- Ca14Ga2Bi3As (space group Pmc2_1): ML-DFT-r2SCAN square root of the mean-square Fermi velocity 2.2 ×10⁵ m/s
- Ti3Ir2Rh2 (space group C2/m): ML-DFT-r2SCAN square root of the mean-square Fermi velocity 2.9 ×10⁵ m/s
- ScCuGe (space group P6_3/mmc): ML-DFT-r2SCAN square root of the mean-square Fermi velocity 4.2 ×10⁵ m/s
- Pu6In4Bi7AuSe2 (space group P-6m2): ML-r2SCAN+rVV10 square root of the mean-square Fermi velocity 2.0 ×10⁵ m/s
- Mg2Nb6Ga8Cu6Rh15 (space group R3m): ML-DFT-r2SCAN square root of the mean-square Fermi velocity 2.8 ×10⁵ m/s
- Cu7AlO8 (space group C2): ML-DFT-r2SCAN square root of the mean-square Fermi velocity 1.3 ×10⁵ m/s
- ordered Ba0.5Sr0.5Mg5 (space group R-3m): ML-DFT-r2SCAN square root of the mean-square Fermi velocity 5.4 ×10⁵ m/s
- Mg8Ga3Cu3Au4 (space group Cmcm): ML-DFT-r2SCAN square root of the mean-square Fermi velocity 6.9 ×10⁵ m/s
- Cu2LaF8 (space group P-1): ML-r2SCAN+U+rVV10 square root of the mean-square Fermi velocity 1.2 ×10⁵ m/s
- ZrPd6Sb (space group Pmm2): ML-DFT-r2SCAN square root of the mean-square Fermi velocity 4.4 ×10⁵ m/s
- BiAl6In6 (space group Immm): ML-DFT-r2SCAN square root of the mean-square Fermi velocity 9 ×10⁵ m/s
- Zr4AuCu3 (space group P3m1): ML-DFT-r2SCAN square root of the mean-square Fermi velocity 2.5 ×10⁵ m/s
- Au5Rh4 (space group I4/mmm): ML-DFT-r2SCAN square root of the mean-square Fermi velocity 3.7 ×10⁵ m/s
- ordered Mg0.25Zn0.75 (space group Pm-3m): ML-DFT-r2SCAN square root of the mean-square Fermi velocity 14 ×10⁵ m/s
- CeNiGa2 (space group Cmcm): ML-DFT-r2SCAN square root of the mean-square Fermi velocity 2.5 ×10⁵ m/s
- Cu2TiSc (space group P4/mmm): ML-DFT-r2SCAN square root of the mean-square Fermi velocity 3.5 ×10⁵ m/s
- SrIrMg2 (space group Cmcm): ML-DFT-r2SCAN square root of the mean-square Fermi velocity 5.3 ×10⁵ m/s
- Ca2Mg3Ir (space group P6_3/mmc): ML-DFT-r2SCAN square root of the mean-square Fermi velocity 4.4 ×10⁵ m/s
- Li4Th3Ge4 (space group Immm): ML-DFT-r2SCAN square root of the mean-square Fermi velocity 4.0 ×10⁵ m/s
- LaMn6ZnH9 (space group P-3c1): ML-DFT-r2SCAN square root of the mean-square Fermi velocity 2.0 ×10⁵ m/s
- HfScAl2B2 (space group P-3m1): ML-DFT-r2SCAN square root of the mean-square Fermi velocity 6.0 ×10⁵ m/s
- filled skutterudite CaRu4As12: ML-DFT-r2SCAN square root of the mean-square Fermi velocity 2.4 ×10⁵ m/s
- Ca6ZnIn (space group I4/mmm): ML-DFT-r2SCAN square root of the mean-square Fermi velocity 4.8 ×10⁵ m/s
- Al2Ga9CoIr10 (space group Pm-3m): ML-DFT-r2SCAN square root of the mean-square Fermi velocity 6.9 ×10⁵ m/s